Machine-learning estimates, not calculations

| Formula | Functional | Remark | Work of separation [J/m²] |
|---|---|---|---|
| Rh2P (110) on ScPtSb (110) | ML-r2SCAN+rVV10 | this method failed a lab check: work of separation | 2.47 |
| Ga (010)/NiGe (011) (MnP type) interface | ML-r2SCAN+rVV10 | this method has passed no lab check, and failed one on pairs that react | 2.03 |
| Cr3C2 (001) on CoSi2 (110) | ML-r2SCAN+rVV10 | - | 4.29 |
| RbCaF3 (100) on XeF2 (101) | ML-r2SCAN+rVV10 | - | 0.25 |
| GaSe (0001) [P6_3/mmc] on RbAgO (110) | ML-r2SCAN+rVV10 | - | 0.29 |
| MnPt (101) on YSi (010) | ML-r2SCAN+rVV10 | - | 2.43 |
| ThGe (100) on ScRh3 (100) | ML-r2SCAN+rVV10 | - | 3.95 |
| Ir (001)/ZrSi2 (001) (C49 type) interface | ML-r2SCAN+rVV10 | this method has passed no lab check, and failed one on pairs that react | 4.87 |
| Cu3Al (021) on Ti2AlC (0001) | ML-r2SCAN+rVV10 | - | 4.11 |
| Fd-3m HfW2(100) on Pnma Cs2S(100) | ML-r2SCAN+rVV10 | this method failed a lab check: work of separation | 1.14 |
| Hf3Al3C5 (0001) on CuAl2 (110) | ML-r2SCAN+rVV10 | - | 2.62 |
| Pbcn MgTe2O5(110) on Fddd Sc2Te3(001) | ML-r2SCAN+rVV10 | - | 0.72 |
| RbBr (100) on cubic LaAlO3 (100) | ML-r2SCAN+rVV10 | - | 0.43 |
| Fm-3m Pt(111) on P-3m1 ZrSe2(0001) | ML-r2SCAN+rVV10 | this method failed a lab check: work of separation | 1.11 |
| SrHg (111) on CdAs2 (110) | ML-r2SCAN+rVV10 | this method failed a lab check: work of separation | 1.5 |
| BaSiN2 (010) on BiTaO4 (010) | ML-r2SCAN+rVV10 | - | 0.56 |